Approximate values: calculated results with some random noise added.

Modelling a C–Mg defect pair (C_O–Mg_In) in bixbyite In2O3 (No. 206) (remark: C_O–Mg_In(+3) has rearranged away from the named sites; the host may rearrange around C_O(+4)) with approximate HSE06, one finds that the complex binding energy ((C_O–Mg_In)••• from C_O•••• + Mg_In′, energy cost of separating the pair) is about 2.41 eV.
The approximate r²SCAN prediction for the (+/−) CTL above the VBM of a S–H defect pair (S_Ge–H_i) in α-Ge (remark: at or just beyond a band edge in HSE06) is about 0.39 eV.
If approximate r²SCAN is used for Ga in place of Ge or Si at the interface of Ge on Si(111) (1.95×10¹⁴ per cm²), the resulting solute segregation energy ΔE_seg referenced to a bulk-like site in Si is about -0.47 eV.
Q: What is the approximate r2SCAN+rVV10 Wad (unrelaxed) for the cobalt(0001)/1L tin selenide contact (remark: the sheet didn't stay whole)? A: about 2.68 J/m^2.
We consider a Mg–S defect pair (Mg_Zn–S_O) in zincite (ZnO), for which the approximate r²SCAN lowest energy found at a separation of 4.57 Å relative to the nearest-neighbor pair (charge state 0) is about -0.45 eV.
Within approximate r2SCAN+rVV10 with HSE06 band edges, the CBO (WSe2 relative to Cu2WS4) for tungsten diselenide/copper tungsten sulfide bilayer comes to about 0.07 eV.
In the approximate r2SCAN (Ansatz, on VASP's structure) description of sample 4 of the Si0.5Ge0.5/amorphous Ni0.50(Si,Ge)0.50 junction with Si replaced by P at site 4 of plane 2 (neighbour shell of 1 Ni, 2 Ge and 2 Si), the ΔE_seg (bulk reference) is -1.13 eV.
Approximate r2SCAN+rVV10 Wad (unrelaxed) for monolayer MoTe2 on TiS2: about 0.42 J/m^2.
The approximate r2SCAN+rVV10 with HSE06 band edges result for the VBO (Lu2WO6 relative to AlSb) of Lu2WO6(001)/aluminum antimonide (110) is about -3.6 eV.
Approximate r²SCAN predicts the maximum saddle-point energy of jumps in which the solute moves for vacancy-mediated C diffusion on the O sublattice in rutile TiO2 (net charge 0) (remark: The test that the top is a first-order saddle didn't settle) to be about 1.15 eV.
Property: maximum saddle-point energy of jumps in which the solute moves; system: vacancy-mediated F diffusion on the O sublattice in corundum Al2O3 (singly positive) (remark: At the highest saddle the closed shell isn't the lowest electronic state); approximate r²SCAN value: about 4.2 eV.
